Estimates, from a fitted model

For each compound: ML-estimated enthalpy of formation [eV/atom]; ML-estimated mean atomic volume [Å³]
Np2FeNi = -0.16 17.71
UIrSe4 = -0.87 22.4
RaCl2 = -2.93 32.0
UGe3O6 = -2.24 14.67
UTl2SnTeSe3 = -0.76 29.5
Cs6Rb3Pu3Nb6Cl32 = -2.04 29.2
Np0.85Eu0.15Pb3 = -0.29 28.2
UWO6 = -2.66 16.19
NpAl = -0.32 21.6